These calculated values have been blurred a little, so none is exact

approximate r2SCAN gives H on interstitial sites with charge -1 in 4H-SiC a migration barrier (within the (0 0 1) plane) of 2.41 eV.